Estimated by a model fitted to DFT

Task: estimate the surrogate r2SCAN+rVV10 result for Fm-3m Ir(110) on Cmcm ScGe2(010).
Answer: work of separation per unit area 5.12 J/m²